Properties predicted by machine learning (not first-principles results):

We ran ML-DFT-r2SCAN on K3MnH8 in P63mc and found that its hole effective mass m_h* is 16 mₑ.
We ran ML-r2SCAN+rVV10 on K3La5Cu2Pb3Br8Cl18 in P-1 and found that its hole effective mass m_h* is 20 mₑ.
We ran ML-DFT-r2SCAN on CaLu5Sc5SiO18 in Pmc21 and found that its hole effective mass m_h* is 5 mₑ.
We ran ML-DFT-r2SCAN on Ba3Ca2Ge2N6 in C2/m and found that its hole effective mass m_h* is 1.9 mₑ.